- Al0.1875Ga0.8125As0.125Sb0.875/In0.5625Al0.4375As0.6875P0.3125 heterostructure, (001) orientation, at the in-plane lattice constant of GaAs: ML-HSE06 with spin–orbit coupling (remark: this method failed a lab check) VBO (Al0.1875Ga0.8125As0.125Sb0.875 − In0.5625Al0.4375As0.6875P0.3125) 1.18 eV
- GaSb/In0.375Al0.3125Ga0.3125Sb heterostructure, (001) orientation, at the in-plane lattice constant of GaSb: ML-HSE06 with spin–orbit coupling (remark: this method failed a lab check) VBO (GaSb − In0.375Al0.3125Ga0.3125Sb) 0.01 eV
- In0.3125Ga0.6875As0.75Sb0.25/Al0.4375Ga0.5625As on GaAs(001): ML-HSE06 with spin–orbit coupling (remark: this method failed a lab check) VBO (In0.3125Ga0.6875As0.75Sb0.25 − Al0.4375Ga0.5625As) 0.77 eV
- InGaAs (In fraction 0.8125)/InPSb (Sb fraction 0.125) heterostructure, (001) orientation, at the in-plane lattice constant of In0.9375Ga0.0625As: ML-HSE06 with spin–orbit coupling (remark: this method failed a lab check) VBO (In0.8125Ga0.1875As − InP0.875Sb0.125) 0.11 eV